Approximate values: calculated results with some random noise added.

Approximate HSE puts the top of the highest hop in which the guest moves for vacancy-assisted diffusion of substitutional beryllium on indium sites in bixbyite In$_{2}$O$_{3}$ (Ia$\bar{3}$, cubic, 4- charge state) (remark: The guest and the vacancy have formal charges of one sign, so they may repel, and be kept together only by the definition) at 1.1 eV.
The approximate r²SCAN result for the top of the highest hop in which the guest moves of vacancy-assisted diffusion of substitutional aluminum on boron sites in zinc blende BN (F$\bar{4}$3m, cubic, 3- charge state) is about 0.98 eV.
Applied to vacancy-assisted diffusion of substitutional silicon on titanium sites in rock salt TiC (Fm$\bar{3}$m, cubic) (remark: The C atoms round a vacancy of Ti can bond to each other in many ways, of which a search meets only some), approximate r²SCAN gives the top of the highest hop in which the guest moves as about 5.2 eV.
The approximate r²SCAN top of the highest hop in which the guest moves for vacancy-assisted diffusion of substitutional palladium on platinum sites in fcc Pt (Fm$\bar{3}$m, cubic) is about 1.37 eV.
Applied to N migration by the vacancy mechanism in SiO2 (P3221, α-quartz, on O's site, paired with a vacancy of O, charge -1) (remark: At the highest saddle the closed shell isn't the lowest electronic state), approximate r²SCAN gives the top of the highest hop in which the guest moves as 4.17 eV.
Going by approximate r²SCAN, the top of the highest hop in which the guest moves for vacancy-assisted diffusion of substitutional hafnium on aluminum sites in wurtzite AlN (P6$_{3}$mc, hexagonal, 2- charge state) should be 1.19 eV.
Approximate HSE | vacancy-assisted diffusion of substitutional lanthanum on indium sites in bixbyite In$_{2}$O$_{3}$ (Ia$\bar{3}$, cubic, 3- charge state) | top of the highest hop in which the guest moves | about 1.53 eV
Approximate HSE predicts the top of the highest hop in which the guest moves for vacancy-assisted diffusion of substitutional silicon on boron sites in zinc blende BAs (F$\bar{4}$3m, cubic, 2- charge state) to be about 1.74 eV.
With the approximate HSE functional, the top of the highest hop in which the guest moves for vacancy-assisted diffusion of substitutional zirconium on gallium sites in wurtzite GaN (P6$_{3}$mc, hexagonal, 2- charge state) works out to about 0.52 eV.
The short answer is that the approximate HSE top of the highest hop in which the guest moves for vacancy-assisted diffusion of substitutional gallium on lanthanum sites in hexagonal La$_{2}$O$_{3}$ (P$\bar{3}$m1, trigonal, 3- charge state) is about 0.78 eV.
